These calculated values have been blurred a little, so none is exact

approximate HSE06 run on alpha-Ge, nearest-neighbour configuration of N substituting for Ge and an extra O atom between lattice sites finished: fixed-charge binding energy for N_Ge(0) + O_i(0) → N_Ge–O_i(0) = 0.27 eV
approximate HSE06 run on zinc-blende GaAs (F-43m), Be on Ga's site next to Se on As's site finished: association energy for Be_Ga(-1) + Se_As(+1) → Be_Ga–Se_As(0) = -0.28 eV